# Values estimated by a neural network for possibly hypothetical materials (not simulated directly)

With ML-r2SCAN+rVV10, we obtain for a film of B2 YAg(100) on hexagonal BeO(10-10) a shortest distance across of 2.39 Å.